Surrogate-model predictions

Compound	Method	Remark	Work of separation [J/m²]
cubic LaS(100) on cubic Rh(100)	estimated r²SCAN+rVV10	-	2.92
cubic Pt(111) on tetragonal K2PtCl4(001)	estimated r²SCAN+rVV10	this method failed a lab check: work of separation	0.32
cubic LaMg2(100) on cubic TiN(100)	estimated r²SCAN+rVV10	-	1.82
cubic Li3NbO4(110) on tetragonal AlGaAs2(100) [zincblende (110)]	estimated r²SCAN+rVV10	-	0.82
cubic HoHg(110) on cubic LaRh2(110)	estimated r²SCAN+rVV10	-	3.09
tetragonal Zr5Te4(100) on orthorhombic Ti2Se(010)	estimated r²SCAN+rVV10	-	1.16
cubic Ta(100) on cubic Nb3Ge(100)	estimated r²SCAN+rVV10	-	4.52
Fm-3m PbSe(111) on Fm-3m PbS(111)	estimated r²SCAN+rVV10	-	1.06
tetragonal ZrO2(100) on rhombohedral Bi2Se3(0001)	estimated r²SCAN+rVV10	-	0.47
cubic VTc(110) on hexagonal BN(0001)	estimated r²SCAN+rVV10	this method failed a lab check: work of separation	0.46
cubic VTc(110) on orthorhombic TiB(001)	estimated r²SCAN+rVV10	-	4.88
P42/mnm MoO2(100) on Pm-3m TiRu(110)	estimated r²SCAN+rVV10	-	3.08
film of Ti(0001) on rock salt-type TaC(001)	estimated r²SCAN+rVV10	this method has passed no lab check, and failed one on pairs that react	3.95
film of Na(110) on thortveitite-type Y2Si2O7(111)	estimated r²SCAN+rVV10	this method failed a lab check: a work of adhesion's change between two substrates	0.68
Fm-3m LuS(100) on I-42d CuInS2(101)	estimated r²SCAN+rVV10	this method failed a lab check: work of separation	1.63
tetragonal NbP(101) on rhombohedral KNO3(11-20)	estimated r²SCAN+rVV10	this method failed a lab check: work of separation	0.96
P6/mmm LaZn5(0001) on P63/mcm Nb5N6(0001)	estimated r²SCAN+rVV10	-	2.71
Pm-3m NdZn(111) on P42/ncm AuI(001)	estimated r²SCAN+rVV10	this method failed a lab check: work of separation	1.78
P-3m1 TiTe2(0001) on Fm-3m RbCl(100)	estimated r²SCAN+rVV10	this method failed a lab check: work of separation	0.2
orthorhombic Cu2ZnSiS4(010) on trigonal ThCu2P2(10-11)	estimated r²SCAN+rVV10	-	0.7
trigonal Cs2PtC2(11-20) on rhombohedral GaF3(01-12)	estimated r²SCAN+rVV10	-	0.88
I4/mmm Ba2HfS4(001) on Pnna GeAsSe(001)	estimated r²SCAN+rVV10	-	0.32
orthorhombic BaPd(010) on cubic AgI(110)	estimated r²SCAN+rVV10	this method failed a lab check: work of separation	1.08
cubic Ti3AlN(110) on orthorhombic Cu3Ge(100)	estimated r²SCAN+rVV10	-	3.69
Fd-3m YIr2(100) on R-3m NaN3(01-12)	estimated r²SCAN+rVV10	this method failed a lab check: work of separation	0.98
P-6m2 TaN(10-10) on Pnma Ni2Ge(100)	estimated r²SCAN+rVV10	-	1.63
hexagonal ScTe(10-11) on orthorhombic CaAg(001)	estimated r²SCAN+rVV10	-	1.19
R-3c TeO3(0001) on R-3 ZnTiO3(0001)	estimated r²SCAN+rVV10	-	2.27
Pnma NiSi(111) on P63/mmc Co(0001)	estimated r²SCAN+rVV10	-	4.28
hexagonal C(0001) on cubic SrTl(111)	estimated r²SCAN+rVV10	-	0.69
Pmn21 Cu2CdSiSe4(010) on P2/c LuTaO4(010)	estimated r²SCAN+rVV10	-	0.25
orthorhombic Mo2C(111) on monoclinic InNbO4(11-1)	estimated r²SCAN+rVV10	this method failed a lab check: work of separation	2.35